Output of a DFT surrogate for possibly hypothetical materials

[ML-DFT (r2SCAN)] TlCuSe₄ (Pna2₁, no. 33): electronic contribution to the dielectric constant from r2SCAN = 11.4
[ML-DFT (r2SCAN)] La(SeN₂)F (P2₁/m, no. 11), calculated at 300 K: isotopically pure κph = 2.01 W m-1 K-1
[ML-r2SCAN+rVV10] Fr₆Zn₃PtO₈ (Pmn2₁, no. 31): estimated energy band gap = 1.11 eV
[ML-DFT (r2SCAN)] PoO₂ (polonium dioxide) (P6₃/mmc, no. 194), (101̄6) surface, from the bulk band edges: E_vac − E_VBM = 5.59 eV
[ML-DFT (r2SCAN)] NbC/GaN(0001): interfacial energy = -0.08 J/m^2
[ML-DFT (r2SCAN)] Hf₂Ge₅B₄As₄ (R3̄m, no. 166), (011̄5) surface: WF = 4.65 eV
[ML-r2SCAN with HSE06's shift] Si₀.₅₃Ca₀.₂₇La₀.₁₃Al₀.₀₇O₁.₄₄₂N₀.₁₂₅ glass (remark: a learned potential made the glass; this method failed a lab check): estimated Eg (Tauc) = 5.80 eV
[ML-r2SCAN with HSE06's shift] Ge₈S₈₇Te₅ glass (remark: a learned potential made the glass; this method failed a lab check): estimated Eg (Tauc) = 2.06 eV
[ML-r2SCAN+rVV10] Pm-3m PrMg(110) on P-4m2 AlGaAs2(100) [zincblende (110)] (remark: this method failed a lab check): W_sep = 2.08 J/m^2
[ML-DFT (r2SCAN)] Sr₄Hf₃Mg₃O₁₃ (P6₃, no. 173), temperature: 300: average lattice thermal conductivity κL at 300 K without isotope scattering (Boltzmann transport equation, r2SCAN) = 2.01 W m-1 K-1
[ML-DFT (r2SCAN)] ZrNi₂Si₂/ZnS(001): interfacial energy = 0.70 J/m^2
[an ML model of a dielectric-dependent hybrid + SOC] AgNbO3/KTaO3 on BiAl0.25Sc0.75O3(001) (remark: this method failed a lab check): conduction-band edge of KTaO₃ above that of AgNbO₃ = 0.61 eV